Estimated by a model fitted to DFT

With ML-estimated r2SCAN, we obtain for diffusion of interstitial Mn in AlN (space group P6₃mc, no. 186) (wurtzite, q = +3) a migration barrier of 2.21 eV.
Calculations on the La–Ag complex (La_{Hf}–Ag_{Hf}) in polar orthorhombic HfO₂ (space group Pca2₁, no. 29) with ML-predicted HSE06 yield a complex binding energy (positive = bound) for (Ag_{Hf}-La_{Hf})× formed from Ag_{Hf}× + La_{Hf}× of 0.92 eV.
With estimated HSE06, we obtain for Ca on In's site next to Sb on Ga's site in InGaZnO4 (space group P2/m) (an ordered alloy) a complex binding energy (positive = bound) for n-type limit, EF = Ec of 0.65 eV.
With ML-estimated HSE06, we obtain for the N–Mn complex (Nᵢ–Mnᵢ) in diamond cubic Si (space group Fd3̄m, no. 227) a complex binding energy (positive = bound) for (Mnᵢ-Nᵢ)× formed from Mnᵢ• + Nᵢ′ of 2.37 eV.
With surrogate HSE06, we obtain for the Be–P complex (Beᵢ–P_{Ti}) in anatase TiO₂ (space group I4₁/amd, no. 141) (remark: shallow levels aren't counted) a (3+/+) thermodynamic transition level above the valence band edge of 3.33 eV.
Calculations on diffusion of interstitial F in ZnS (space group F4̄3m, no. 216) (zinc-blende, q = -1) with surrogate HSE06 yield a migration barrier of 1.26 eV.
With estimated r2SCAN, we obtain for diffusion of interstitial Si in CaF₂ (space group Fm3̄m, no. 225) (fluorite-type, q = +4) a migration barrier of 2.3 eV.
Calculations on the Li–In complex (Li_{Si}–In_{C}) in 4H-SiC with ML-predicted HSE06 (remark: shallow levels aren't counted) yield a (0/-) thermodynamic transition level above the valence band edge of 1.64 eV.
With estimated HSE06, we obtain for the F–Mg complex (Fᵢ–Mg_{C}) in C (space group Fd3̄m, no. 227) (remark: shallow levels aren't counted) a (0/-) thermodynamic transition level above the valence band edge of 1.85 eV.
With ML-estimated r2SCAN, we obtain for diffusion of interstitial Ga in ZrO₂ (space group P4₂/nmc, no. 137) (tetragonal, q = +1) a migration barrier of 1.65 eV.
With ML-predicted r2SCAN, we obtain for diffusion of interstitial Au in Al₂O₃ (space group R3̄c, no. 167) (corundum, q = +2) a migration barrier of 1.75 eV.
Calculations on Li on Ga's site next to interstitial Mn in beta-Ga2O3 (space group C2/m) with ML-estimated HSE06 (remark: shallow levels aren't counted) yield a (+/0) thermodynamic transition level above the valence band edge of 2.29 eV.
With surrogate HSE06, we obtain for Ba on Zr's site next to Cu on Hf's site in HfZrO4 (space group Pc) (an ordered alloy) a complex binding energy (positive = bound) for (Ba_{Zr}-Cu_{Hf})′′′′ formed from Ba_{Zr}′′ + Cu_{Hf}′′ of 0.09 eV.
With ML-predicted HSE06, we obtain for Ba on Sc's site next to interstitial N in cubic Sc2O3 (space group Ia-3) a complex binding energy (positive = bound) for (Ba_{Sc}-Nᵢ)′′′ formed from Ba_{Sc}′ + Nᵢ′′ of -0.17 eV.
Calculations on Nb migration by the interstitial mechanism in GaP (space group F-43m) (zinc-blende, charge +3) with ML-estimated r2SCAN yield a migration barrier of 1.63 eV.
Calculations on the C–Fe complex (Cᵢ–Fe_{B}) in h-BN with ML-predicted HSE06 (remark: shallow levels aren't counted) yield a (-/2-) thermodynamic transition level above the valence band edge of 4.73 eV.
Calculations on the Be–Si complex (Beᵢ–Si_{Ge}) in diamond-cubic Ge (space group Fd3̄m, no. 227) with ML-estimated HSE06 yield a complex binding energy (positive = bound) for neutral pair from neutral constituents of 0.26 eV.
With estimated HSE06, we obtain for the Cu–Sr complex (Cuᵢ–Sr_{Si}) in alpha-quartz SiO₂ (space group P3₂21, no. 154) (remark: shallow levels aren't counted) a (2+/+) thermodynamic transition level above the valence band edge of 0.54 eV.
Calculations on Al on Mo's site next to N on S's site in 2H-MoS2 (space group P63/mmc) with estimated HSE06 (remark: shallow levels aren't counted) yield a (0/-) thermodynamic transition level below the conduction band edge of 1.29 eV.
With surrogate HSE06, we obtain for the F–Ti complex (Fᵢ–Ti_{Ga}) in hexagonal GaN (remark: shallow levels aren't counted) a (+/0) thermodynamic transition level above the valence band edge of 0.25 eV.
Calculations on the Nb–F complex (Nb_{La}–F_{O}) in rhombohedral perovskite LaAlO₃ with ML-estimated HSE06 (remark: shallow levels aren't counted) yield a (+/0) thermodynamic transition level above the valence band edge of 4.81 eV.
With ML-r2SCAN, we obtain for C migration by the interstitial mechanism in ZnO (space group P63mc) (wurtzite, charge -2) a migration barrier of 1.4 eV.
With ML-predicted HSE06, we obtain for vacancy-assisted diffusion of substitutional P on O sites in Y₂O₃ (space group Ia3̄, no. 206) (bixbyite, q = -1) a migration barrier of 3.05 eV.
Calculations on the N–O complex (Nᵢ–O_{As}) in cubic BAs (space group F4̄3m, no. 216) with surrogate HSE06 yield a complex binding energy (positive = bound) for EF = Ev + Eg/2 of 2.28 eV.
With estimated HSE06, we obtain for the Si–S complex (Si_{O}–S_{O}) in hexagonal La₂O₃ (space group P3̄m1, no. 164) (remark: shallow levels aren't counted) a (8+/6+) thermodynamic transition level above the valence band edge of 1.14 eV.